ML estimates.

the Al3Sc(111)/α-silicon nitride-structured Si3N4(10−10) interface was studied in ML-r2SCAN+rVV10 (remark: this method failed a lab check), where its work of adhesion (capped at twice the metal surface energy) equals 2.40 J/m².
Within ML-r2SCAN+rVV10, the Sr(111)/N-terminated Ta2N(11−21) interface (remark: this method failed a lab check) is found to have a work of adhesion (capped at twice the metal surface energy) of 0.84 J/m².
Within ML-r2SCAN+rVV10, the RuAl(110)/TiAl-terminated Ti3AlN(001) interface (remark: this method failed a lab check) is found to have a work of adhesion (capped at twice the metal surface energy) of 3.93 J/m².
Within ML-r2SCAN+rVV10, the V(110)/HfSiO4(101) interface (remark: this method failed a lab check) is found to have a work of adhesion (capped at twice the metal surface energy) of 2.01 J/m².
the Sn(100)/CoSi(110) interface was studied in ML-r2SCAN+rVV10 (remark: this method failed a lab check), where its work of adhesion (capped at twice the metal surface energy) equals 1.19 J/m².
V(110) on Si-ended Ti3SiC2(0001) (312 MAX structure) was studied in ML-r2SCAN+rVV10 (remark: this method failed a lab check), where its work of adhesion (capped at twice the metal surface energy) equals 5.1 J/m².
the TiN(001)/BaO-terminated BaSnO3(001) interface was studied in ML-r2SCAN+rVV10 (remark: this method failed a lab check), where its work of adhesion (capped at twice the metal surface energy) equals 0.77 J/m².
the Pd(111)/ZrN(110) interface was studied in ML-r2SCAN+rVV10 (remark: this method failed a lab check), where its work of adhesion (capped at twice the metal surface energy) equals 3.81 J/m².
Within ML-r2SCAN+rVV10, K(110) on Sr-ended SrHfO3(010) (orthorhombic perovskite structure) (remark: this method failed a lab check) is found to have a work of adhesion (capped at twice the metal surface energy) of 0.256 J/m².
Within ML-r2SCAN+rVV10, the Nb(110)/Y2SiO5(001) interface (remark: this method failed a lab check) is found to have a work of adhesion (capped at twice the metal surface energy) of 1.50 J/m².
the Be(0001)/KMgF3(110) interface was studied in ML-r2SCAN+rVV10 (remark: this method failed a lab check), where its work of adhesion (capped at twice the metal surface energy) equals 0.480 J/m².
Within ML-r2SCAN+rVV10, the Pb(001)/Al2SiO5(001) interface (remark: this method failed a lab check) is found to have a work of adhesion (capped at twice the metal surface energy) of 0.479 J/m².